Surrogate-model predictions

{"compound": "polar orthorhombic HfO2", "space_group": "Pca21", "system": "B on Hf's site next to a vacancy of Hf", "method": "ML-HSE06", "energy released by the reaction B_Hf(-1) + v_Hf(0) → B_Hf–v_Hf(-1) [eV]": 1.19}
{"compound": "α-Al2O3", "system": "complex of a Cu_Al substitution and Sr in place of one Al atom", "method": "estimated HSE06", "complex binding energy for total charge -1 [eV]": 0.85}
{"compound": "elemental silicon (Si)", "system": "substitutional Pt impurity paired with a vanadium interstitial defect", "method": "estimated HSE06", "Eb for (Pt_Si-vanadium_i)[1+] from Pt_Si[0] + vanadium_i[1+] (positive = bound) [eV]": 1.24}